Surrogate-model predictions

cubic Cu<sub>3</sub>Au(100)/rhombohedral B<sub>6</sub>As(10-11) by surrogate r2SCAN+rVV10 (remark: this method failed a lab check: work of separation) → work of separation W<sub>sep</sub> 3.24 J m-2
CoAl(110) on NbSi2(0001) (C40 structure) by surrogate r2SCAN+rVV10 (remark: this method has passed no lab check, and failed one on pairs that react) → work of separation W<sub>sep</sub> 4.06 J m-2
cubic CdS(100)/cubic NbRuSb(100) by surrogate r2SCAN+rVV10 → work of separation W<sub>sep</sub> 1.79 J m-2
cubic LaNi<sub>2</sub>(100)/orthorhombic Bi<sub>2</sub>TeO<sub>6</sub>(010) by surrogate r2SCAN+rVV10 (remark: this method failed a lab check: work of separation) → work of separation W<sub>sep</sub> 3.54 J m-2
hexagonal Ti<sub>3</sub>Se<sub>4</sub>(10-10)/hexagonal ZnO(10-10) by surrogate r2SCAN+rVV10 (remark: this method failed a lab check: work of separation) → work of separation W<sub>sep</sub> 1.38 J m-2
NiAl(110) in contact with Ga<sub>2</sub>O<sub>3</sub>(010) (β-gallia type) by surrogate r2SCAN+rVV10 (remark: this method failed a lab check: a work of adhesion's change between two substrates) → work of separation W<sub>sep</sub> 2.78 J m-2
WC-type MoP(10-10)/trigonal Zr<sub>5</sub>Te<sub>6</sub>(11-20) by surrogate r2SCAN+rVV10 → work of separation W<sub>sep</sub> 2 J m-2
Pm-3m SrHg(111) on Pm-3m TaIr3(111) by surrogate r2SCAN+rVV10 → work of separation W<sub>sep</sub> 2.6 J m-2
tetragonal Y<sub>2</sub>BiO<sub>2</sub>(101)/rhombohedral Bi(0001) by surrogate r2SCAN+rVV10 → work of separation W<sub>sep</sub> 0.51 J m-2
tetragonal MnPd(110)/tetragonal Ba<sub>2</sub>ZrO<sub>4</sub>(001) by surrogate r2SCAN+rVV10 (remark: this method failed a lab check: work of separation) → work of separation W<sub>sep</sub> 1.03 J m-2
rhombohedral RbHoSe<sub>2</sub>(11-20)/cubic Ge(100) by surrogate r2SCAN+rVV10 → work of separation W<sub>sep</sub> 0.91 J m-2
Heusler Co<sub>2</sub>MnGe(110)/monoclinic LaTaO<sub>4</sub>(100) by surrogate r2SCAN+rVV10 (remark: this method failed a lab check: work of separation) → work of separation W<sub>sep</sub> 1.31 J m-2
Pm-3m CoAl(110) on I4/mcm Pt3Ge(112) by surrogate r2SCAN+rVV10 → work of separation W<sub>sep</sub> 3.87 J m-2
cubic CoAl(111)/rhombohedral RbHoO<sub>2</sub>(10-14) by surrogate r2SCAN+rVV10 (remark: this method failed a lab check: work of separation) → work of separation W<sub>sep</sub> 1.5 J m-2
monoclinic TaS<sub>3</sub>(10-1)/cubic Mo<sub>3</sub>Ga(100) by surrogate r2SCAN+rVV10 → work of separation W<sub>sep</sub> 2.03 J m-2
CoAl(110) in contact with rock salt-structured VN(001) by surrogate r2SCAN+rVV10 (remark: this method has passed no lab check, and failed one on pairs that react) → work of separation W<sub>sep</sub> 1.98 J m-2
trigonal TiSe<sub>2</sub>(0001)/c-BN(110) by surrogate r2SCAN+rVV10 (remark: this method failed a lab check: work of separation) → work of separation W<sub>sep</sub> 0.31 J m-2
orthorhombic Ti<sub>6</sub>Ge<sub>5</sub>(110)/C15 YPt<sub>2</sub>(111) by surrogate r2SCAN+rVV10 → work of separation W<sub>sep</sub> 3.67 J m-2
tetragonal HfSiS(001)/cubic TiIr<sub>3</sub>(100) by surrogate r2SCAN+rVV10 → work of separation W<sub>sep</sub> 2.34 J m-2
rock-salt InTe(111)/rhombohedral NaRhO<sub>2</sub>(10-14) by surrogate r2SCAN+rVV10 (remark: this method failed a lab check: work of separation) → work of separation W<sub>sep</sub> 0.92 J m-2
C2/c CaAl4O7(100) on P-3m1 La2O3(0001) by surrogate r2SCAN+rVV10 → work of separation W<sub>sep</sub> 1.35 J m-2
Fd-3m MgCu2(100) on Pm-3m YbHg(100) by surrogate r2SCAN+rVV10 → work of separation W<sub>sep</sub> 2.24 J m-2
orthorhombic Ag<sub>3</sub>Sn(100)/hexagonal TaB<sub>2</sub>(0001) by surrogate r2SCAN+rVV10 → work of separation W<sub>sep</sub> 3.37 J m-2
monoclinic BaBiO<sub>3</sub>(111)/tetragonal MgH<sub>2</sub>(110) by surrogate r2SCAN+rVV10 → work of separation W<sub>sep</sub> 2.15 J m-2